Estimates, from a fitted model

For each compound: ML-estimated Young's modulus [GPa]; ML-estimated compression modulus [GPa]; ML-estimated Debye temperature θ_D [K]; ML-estimated melting temperature [K]
Ni<sub>2</sub>Be<sub>26</sub>TaTm<sub>2</sub> | 256 130 697 1812
Ti<sub>0.2</sub>Zr<sub>0.8</sub>B<sub>2</sub> | 523 240 959 3323
NbTiNdO<sub>6</sub> | 171 140 467 1992
Mg<sub>3</sub>As<sub>0.8</sub>Bi<sub>0.49</sub>Sb<sub>0.7</sub>Te<sub>0.01</sub> | 46.5 47 234 1297
Nb0.2V0.8C0.88 | 444 270 838 2890
Ag2Se0.92S0.08 | 32.6 63 148 1065
TaGe | 226 180 323 1935
Cu<sub>4</sub>N | 119 120 305 1229
Br<sub>0.08</sub>Ga<sub>0.92</sub> | 71 52 251 512
Zr<sub>1.9</sub>Ni<sub>2</sub>Sn<sub>1.1</sub> | 183 150 359 1687
Ti<sub>0.5</sub>Mo<sub>0.5</sub>C (Fm-3m) | 499 300 839 2968
Mg<sub>2.98</sub>Y<sub>0.02</sub>Sb<sub>2</sub> | 40.2 39 226 1264
V4GaB6 | 439 230 886 2448
Ti<sub>0.7</sub>V<sub>0.3</sub>C | 476 250 904 2941
Br<sub>0.16</sub>Ti<sub>0.84</sub>B<sub>2</sub> | 445 210 991 2889
TaVCr2O8 (P42/mnm) | 248 150 565 2009